Machine-learning estimates (not simulated directly):

- AlGa4Mg3Ni2 (space group P-4m2): ML-DFT-r2SCAN reflectance (550 nm) 57.9 %
- AuBa2NiP2 (space group P-6m2): ML-DFT-r2SCAN reflectance (550 nm) 34.0 %
- Mn3Pb2Se2 (space group R-3m): ML-DFT-r2SCAN reflectance (550 nm) 44.9 %
- Mg3VIrPdPt5Rh (space group R3m): ML-DFT-r2SCAN reflectance (550 nm) 64.7 %